Within ML-HSE, Ca$_{2}$MgO$_{3}$ in Pmn2$_{1}$ is found to have an electronic permittivity of 3.24. Within ML-HSE, O$_{7}$Sc$_{3}$Ta in P$\bar{1}$ is found to have an electronic permittivity of 4.36. CNaNpO$_{5}$ in Pmn2$_{1}$ was studied in ML-HSE, where its electronic permittivity equals 2.74. Cu$_{3}$Fe$_{3}$O$_{21}$P$_{4}$Sc$_{2}$ in P$\bar{6}$2m was studied in ML-r²SCAN+U and HSE06, where its electronic permittivity equals 3.94. Within ML-r²SCAN, BrSeTb in Pmmn is found to have an electronic permittivity by r2SCAN of 4.75. Within ML-r²SCAN, Cs$_{2}$GeS$_{3}$ in P$\bar{1}$ is found to have an electronic permittivity by r2SCAN of 3.46. KO$_{12}$Sb$_{3}$Zn$_{4}$ in R3 was studied in ML-r²SCAN, where its electronic permittivity equals 3.66. Within ML-r²SCAN, Rb3HgI5 in Pbca is found to have an electronic permittivity of 3.43. Within ML-r²SCAN and PBEsol+U, Ga8Co2Sb3As9 in Fmm2 is found to have an electronic permittivity of 20.7. F$_{11}$Hg$_{2}$K$_{3}$Mg$_{2}$ in P4/n was studied in ML-r²SCAN0, where its electronic permittivity equals 2.19. LiNaO in Fm$\bar{3}$m was studied in ML-r²SCAN, where its electronic permittivity by r2SCAN equals 2.72. Cu$_{2}$Se$_{2}$Sr in P$\bar{3}$m1 was studied in ML-r²SCAN and r²SCAN+rVV10, where its electronic permittivity equals 8.1. Within ML-r²SCAN, LiH$_{9}$C$_{5}$O$_{2}$ in P2$_{1}$/c is found to have an electronic permittivity by r2SCAN of 2.27. Within ML-HSE, F$_{6}$MnNi$_{2}$ in P$\bar{3}$ is found to have an electronic permittivity of 2.43. Within ML-r²SCAN, CaMg$_{4}$O$_{5}$ in I$\bar{4}$m2 is found to have an electronic permittivity of 3.19. BiFI$_{2}$O$_{2}$Pb$_{2}$ in P4/nmm was studied in ML-r²SCAN, where its electronic permittivity equals 6.39. Within ML-r²SCAN, C$_{4}$H$_{4}$N$_{6}$O$_{7}$ in P$\bar{1}$ is found to have an electronic permittivity of 2.94. Within ML-r²SCAN, CaCuFO$_{4}$V in C2/c is found to have an electronic permittivity of 4.09. AlBCdF$_{10}$Hg in P$\bar{1}$ was studied in ML-HSE, where its electronic permittivity equals 2.17. Within ML-r²SCAN, Bi$_{2}$S$_{5}$ in I4 is found to have an electronic permittivity by r2SCAN of 10.0. Within ML-r²SCAN, Cl$_{4}$HgK$_{2}$ in Imma is found to have an electronic permittivity by r2SCAN of 2.74. Within ML-r²SCANh, PmScO3 in Pnma is found to have an electronic permittivity of 4.25. Within ML-HSE, Ga$_{2}$N$_{3}$Y in Cmc2$_{1}$ is found to have an electronic permittivity of 5.55. Within ML-HSE, cupric fluoride in C2/m is found to have an electronic permittivity of 2.53.